Estimated by a model fitted to DFT

{"compound": "wurtzite GaN", "system": "C_i-Ga_i pair", "method": "ML-HSE06", "fixed-charge binding energy for C_i(0) + Ga_i(+3) → C_i–Ga_i(+3) [eV]": 1.46}
{"compound": "monoclinic ZrO2", "space_group": "P21/c", "system": "1NN complex of the N-on-O substitution with a single In atom replacing Zr", "method": "surrogate HSE06", "fixed-charge binding energy (q = +1) [eV]": 0.83}
{"compound": "monoclinic HfO2", "system": "Nb on the Hf site next to a Cu_i interstitial", "method": "ML-HSE06", "binding energy in the neutral charge state [eV]": 1.23}
{"compound": "α-Al2O3", "system": "Cd on Al's site next to La on Al's site", "method": "estimated HSE06", "stabilization energy of the pair in Cd_Al(+1) + La_Al(+1) → Cd_Al–La_Al(+2) [eV]": 0.4}
{"compound": "4H-SiC", "space_group": "P63mc", "system": "substitutional Ge on the Si site paired with one Bi atom in place of a host Si atom at nearest-neighbour distance", "method": "ML-HSE06", "charge-neutral pair binding energy [eV]": -0.08}
{"compound": "InGaZnO4", "space_group": "P2/m", "system": "single Mn atom replacing Ga adjacent to Si substituting for In, an ordered alloy", "method": "ML-estimated HSE06", "fixed-charge binding energy (q = +3) [eV]": -0.35}
{"compound": "ZB GaAs", "system": "hafnium in place of one gallium atom paired with zinc in place of one gallium atom", "method": "ML-estimated HSE06", "energy released by the reaction Hf_Ga(+1) + Zn_Ga(-1) → Hf_Ga–Zn_Ga(0) [eV]": 0.32}
{"compound": "beta-Ga2O3", "system": "nearest-neighbor pair of Mo at a Ga site and substitutional Fe on the Ga sublattice", "method": "surrogate HSE06", "energy released by the reaction Fe_Ga(0) + Mo_Ga(+2) → Fe_Ga–Mo_Ga(+2) [eV]": 0.09}